Surrogate-model predictions

Q: What does ML-HSE06 give for a Mn_Al-Cu_i pair in corundum (aluminium oxide)?
A: The binding energy (positive if they attract) (Fermi level at the conduction band's bottom) is 0.44 eV.

Task: estimate the estimated HSE06 result for a N_O-N_O pair in monoclinic hafnium dioxide.
Answer: binding energy (positive if they attract) (N_O(+2) + N_O(+2) → N_O–N_O(+4)) 2.91 eV

Task: estimate the ML-HSE06 result for a Si_N-H_i pair in gallium(III) nitride (GaN).
Answer: binding energy (positive if they attract) (Fermi level at mid-gap) 1.37 eV

Task: estimate the surrogate HSE06 result for a Zn_Si-Cl_i pair in elemental silicon (Si).
Answer: binding energy (positive if they attract) (Zn_Si(-1) + Cl_i(+1) → Zn_Si–Cl_i(0)) 1.36 eV

Q: What does surrogate HSE06 give for a F_N-C_i pair in hexagonal boron nitride?
A: The binding energy (positive if they attract) (F_N(+2) + C_i(0) → F_N–C_i(+2)) is 1.93 eV.

Task: estimate the surrogate HSE06 result for an Al_Si-H_i pair in quartz (silicon dioxide) (P3221).
Answer: binding energy (positive if they attract) (Al_Si(0) + H_i(+1) → Al_Si–H_i(+1)) 0.51 eV

Task: estimate the ML-predicted HSE06 result for a Nb_Zr-Mn_i pair in m-zirconium oxide.
Answer: binding energy (positive if they attract) (Nb_Zr(+1) + Mn_i(0) → Nb_Zr–Mn_i(+1)) 0.31 eV

Q: What does ML-HSE06 give for a Mn_Al-C_i pair in aluminium nitride (AlN)?
A: The binding energy (positive if they attract) (Mn_Al(0) + C_i(+1) → Mn_Al–C_i(+1)) is 1.48 eV.

Task: estimate the surrogate HSE06 result for a Nb_Ga-Zr_Zn pair in monoclinic indium gallium zinc oxide (InGaZnO4) (P2/m) (alloy with ordered site occupancy).
Answer: binding energy (positive if they attract) (Nb_Ga(+2) + Zr_Zn(+2) → Nb_Ga–Zr_Zn(+4)) -0.96 eV

Q: What does estimated HSE06 give for a Cl_O-Va_Mg pair in magnesia (MgO)?
A: The binding energy (positive if they attract) (Cl_O(+1) + v_Mg(-2) → Cl_O–v_Mg(-1)) is 2.06 eV.

Q: What does surrogate HSE06 give for a Sb_Zn-Va_O pair in zinc(II) oxide (ZnO)?
A: The binding energy (positive if they attract) (Sb_Zn(+1) + v_O(+2) → Sb_Zn–v_O(+3)) is 0.69 eV.

Q: What does ML-predicted HSE06 give for a C_Hf-F_O pair in monoclinic ordered Hf0.5Zr0.5O2 (Pc) (alloy with ordered site occupancy)?
A: The binding energy (positive if they attract) (C_Hf(-2) + F_O(+1) → C_Hf–F_O(-1)) is 1.03 eV.

Task: estimate the ML-estimated HSE06 result for an Ag_Si-Al_Si pair in tetragonal zirconium orthosilicate (ZrSiO4) (I41/amd).
Answer: binding energy (positive if they attract) (Ag_Si(-2) + Al_Si(-1) → Ag_Si–Al_Si(-3)) -0.35 eV

Q: What does ML-estimated HSE06 give for a Mg_Ga-Re_Ga pair in β-gallia (C2/m)?
A: The binding energy (positive if they attract) (Mg_Ga(-1) + Re_Ga(0) → Mg_Ga–Re_Ga(-1)) is 0.06 eV.

Task: estimate the ML-estimated HSE06 result for a Ba_Si-Ga_Ge pair in zinc blende Si0.5Ge0.5 (alloy with ordered site occupancy).
Answer: binding energy (positive if they attract) (Ba_Si(0) + Ga_Ge(-1) + h⁺ → Ba_Si–Ga_Ge(0)) 0.82 eV

Q: What does surrogate HSE06 give for a N_Si-Fe_i pair in β-trisilicon tetranitride (P63/m)?
A: The binding energy (positive if they attract) (N_Si(0) + Fe_i(+1) → N_Si–Fe_i(+1)) is 2.64 eV.